{"compound": "Zr2Ir5Al", "space_group": "Pbam", "method": "ML-r2SCAN meta-GGA", "bare plasma frequency ω_pl [eV]": 2.96}
{"compound": "ScNi2Sn3", "space_group": "P4/nmm, No. 129", "method": "ML-r2SCAN meta-GGA", "bare plasma frequency ω_pl [eV]": 4.26}
{"compound": "Hf4Ta12Ti3FeW12", "space_group": "Im-3m", "method": "ML-r2SCAN meta-GGA", "bare plasma frequency ω_pl [eV]": 4.87}
{"compound": "YSc2ZrS4", "space_group": "P2/m, No. 10", "method": "ML-r2SCAN+rVV10", "bare plasma frequency ω_pl [eV]": 5.73}
{"compound": "Mn2GePtC2", "space_group": "P4mm, No. 99", "method": "ML-r2SCAN meta-GGA", "bare plasma frequency ω_pl [eV]": 2.95}
{"compound": "NdPt2O4", "space_group": "I41/a, No. 88", "method": "ML-r2SCAN meta-GGA", "bare plasma frequency ω_pl [eV]": 2.74}
{"compound": "HfNiRuAl", "space_group": "F-43m, No. 216", "method": "ML-r2SCAN meta-GGA", "bare plasma frequency ω_pl [eV]": 4.34}
{"compound": "Sr2BSb4Ir", "space_group": "P21/c, No. 14", "method": "ML-r2SCAN+rVV10, from the Fermi surface", "⟨ω_p⟩ [eV]": 2.98}
{"compound": "Mg3Ti3As4Pt23Rh6", "space_group": "P-6m2, No. 187", "method": "ML-r2SCAN meta-GGA", "bare plasma frequency ω_pl [eV]": 2.63}
{"compound": "V2B5", "space_group": "P6/mmm, No. 191", "method": "ML-r2SCAN meta-GGA", "bare plasma frequency ω_pl [eV]": 4.89}
{"compound": "Rh2CuAl8", "space_group": "C2/m, No. 12", "method": "ML-r2SCAN meta-GGA", "bare plasma frequency ω_pl [eV]": 4.47}
{"compound": "La6Fe3Bi", "space_group": "P21/m, No. 11", "method": "ML-r2SCAN meta-GGA", "bare plasma frequency ω_pl [eV]": 1.35}